formula, theory, remark, result
InOF(101) [Fddd]/GaAs(110) [F4̄3m] interface, ML-r2SCAN+rVV10 with HSE06 band edges, -, VBO (InOF − GaAs) -3.16 eV
amorphous Si81Y19 oxynitride with 9% N, ML-r2SCAN meta-GGA, a learned potential made the glass, estimated band gap including tail states 4.07 eV